Approximate values from a learned model for real and hypothetical materials (not simulated directly)

Task: estimate the ML-r2SCAN meta-GGA result for tetragonal CaFe4Ge6 (space group I-42m).
Answer: smallest eigenvalue of the unscreened plasma frequency tensor 0.85 eV

Task: estimate the ML-r2SCAN meta-GGA result for tetragonal Sc2Ir3PdGa4 (space group P-4m2).
Answer: smallest eigenvalue of the unscreened plasma frequency tensor 3.55 eV

Task: estimate the ML-r2SCAN meta-GGA result for rhombohedral Zn3Pd3Pt4 (space group R3c).
Answer: smallest eigenvalue of the unscreened plasma frequency tensor 3.54 eV

Task: estimate the ML-r2SCAN meta-GGA result for Ni12Mn2Si7 (space group P-6).
Answer: smallest eigenvalue of the unscreened plasma frequency tensor 2.30 eV

Task: estimate the ML-r2SCAN meta-GGA result for Al5N4 (space group Cmc21).
Answer: smallest eigenvalue of the unscreened plasma frequency tensor 0.88 eV

Task: estimate the ML-r2SCAN meta-GGA result for Hf3CIr2Al3 (space group P-62m).
Answer: smallest eigenvalue of the unscreened plasma frequency tensor 2.52 eV

Q: What does ML-r2SCAN meta-GGA give for hexagonal Al3NiRh2Sn3 (space group P-62m)?
A: The smallest eigenvalue of the unscreened plasma frequency tensor is 3.48 eV.

Q: What does ML-r2SCAN meta-GGA give for SmMg3Rh4 (space group P4/mmm)?
A: The smallest eigenvalue of the unscreened plasma frequency tensor is 4.98 eV.

Task: estimate the ML-r2SCAN meta-GGA result for La4CrFeH2Ir2 (space group P4/nmm).
Answer: smallest eigenvalue of the unscreened plasma frequency tensor 1.58 eV

Task: estimate the ML-r2SCAN meta-GGA result for monoclinic Sr18Ca21Ni5Ir7 (space group Pm).
Answer: smallest eigenvalue of the unscreened plasma frequency tensor 1.66 eV

Task: estimate the ML-r2SCAN meta-GGA result for hexagonal Tb9W4P (space group P63/mmc).
Answer: smallest eigenvalue of the unscreened plasma frequency tensor 1.46 eV

Task: estimate the ML-r2SCAN meta-GGA result for rhombohedral NiCu2Zn2 (space group R-3m).
Answer: smallest eigenvalue of the unscreened plasma frequency tensor 6.64 eV